CuMgSbTe3 in Cm by ML-r²SCAN+rVV10 → average lattice thermal conductivity κL at 300 K without isotope scattering (Boltzmann transport equation, r2SCAN) 1.96 W/m-K
P63/mmc Zr(10-11) on I4/mmm Ca2ZnN2(001) by ML-r²SCAN+rVV10 with HSE06 band edges (remark: this method failed a lab check) → Schottky barrier height for electrons 0.49 eV
monolayer ZrSe3 on an In (101) electrode by ML-r²SCAN+rVV10 with HSE06 band edges (remark: this method failed a lab check) → Schottky barrier height for electrons 0.36 eV
C8H21O4PS in No. 2 by ML-r²SCAN+rVV10 → average electron effective mass 1.74 m₀
In0.1875Al0.8125As/Al0.25Ga0.75As0.8125Sb0.1875 heterojunction, pseudomorphic on GaAs(110) by ML-HSE06 + SOC (remark: this method failed a lab check) → Ec(Al0.25Ga0.75As0.8125Sb0.1875) - Ec(In0.1875Al0.8125As) 0.13 eV
Au3CsK2Sb2 in No. 166, Na_{i} defect by an ML model of the study of a defect (r²SCAN+rVV10, against HSE06's band edges) (remark: further charges may be stable) → mid-gap defect formation energy in the most favourable chemical-potential limit 0.74 eV
NaNbO3/Sr0.5Ca0.5Zr0.25Sn0.75O3 heterojunction, pseudomorphic on SrTiO3(001) by an ML model of a dielectric-dependent hybrid + SOC (remark: this method failed a lab check) → Ec(Sr0.5Ca0.5Zr0.25Sn0.75O3) - Ec(NaNbO3) 1.84 eV
vanadium tetrafluoride (VF4) in No. 58 by ML-r²SCAN+U+rVV10 → average electron effective mass 19.0 m₀
Pd (111)/corundum-type Al2O3 (01−12) interface by ML-r²SCAN+rVV10 with HSE06 band edges → Schottky barrier height for electrons 4.69 eV
Cu3NiSb2 in No. 99 by ML-DFT (r2SCAN) → bulk modulus B0 108 GPa
Br6IrSnTl in No. 149 by ML-r²SCAN+U+rVV10 → predicted VBM–CBM gap 1.76 eV
Cu2Mg7Y3(10-11) surface in No. 166 by ML-r²SCAN+rVV10 → E_surf 1.09 J/m2
Hf3Zr3Nb3AgO20 in C2/m by ML-DFT (r2SCAN) → average electron effective mass 1.93 m₀
Pt7Sn12Sr2 in No. 174 by ML-DFT (r2SCAN) → formation energy from the elements -0.58 eV atom⁻¹
Ni2SiTi in No. 62 by ML-DFT (r2SCAN) → shear modulus μ 82 GPa
CuIrNd2 in No. 11 by ML-DFT (r2SCAN) (remark: 4f levels left out) → predicted VBM–CBM gap 0.00 eV